Estimated by a model fitted to DFT

## monoclinic HfO2, Cu_i interstitial beside arsenic on the oxygen site
estimated HSE06 results
remark: shallow levels aren't counted
+3/+1 charge-state transition energy above the VBM: 1.89 eV

## 3C-SiC, vacant silicon site adjacent to vanadium on the silicon site
ML-predicted HSE06 results
binding energy (positive if they attract) (vanadium_Si(0) + v_Si(-1) → vanadium_Si–v_Si(-1)): 0.69 eV

## β-Ga2O3, oxygen atom at an interstitial site beside boron on the gallium site
ML-predicted HSE06 results
E_B (neutral): 0.78 eV